Estimates, from a fitted model

# ML-estimated bandgap [electron-volts]; ML-estimated average atomic volume [Å³]; ML-estimated room-temperature thermal conductivity [W m⁻¹ K⁻¹]; ML-estimated electronic permittivity
Sr2.97Ba0.03NaIrO6, 0.50 14.10 2.08 5.0
KHf₀.₄InTe₁.₆O₆, 3.93 16.04 1.16 3.66
PrZnPS, 1.54 21.8 2.14 9.0
Mg0.14Zn0.86Te, 2.41 28.8 4.26 6.9
Cs₄Cd₀.₀₃Hg₀.₉₇Se₄HO₀.₅, 1.79 35.2 0.350 4.11
Cs₂Rb₃Cu₃Br₁₁, 1.71 34.0 0.56 3.43
NiGeH2O4, 4.07 9.21 4.49 3.19
Ag₂SiS₃, 2.77 21.0 0.274 5.8
Y₀.₂La₀.₈MnPO, 0.95 17.52 3.24 8.2
Ti₀.₉₅Zr₀.₀₅Se₂, 0.07 21.9 3.45 15.1
Ba₂.₃Sr₀.₇V₂O₈, 3.68 15.63 1.76 3.62
MoAs₂O₆, 2.49 13.77 2.62 4.69
La₀.₈₃₃Sb₀.₁₄₇FeO₃, 2.18 12.35 3.57 5.2
RbGe₂P₂S₈, 2.97 25.1 1.22 4.85
ZrS₁.₉₃Te₀.₀₇, 1.54 23.0 5.4 8.2
NdAgSnS₄, 1.67 22.8 0.85 7.2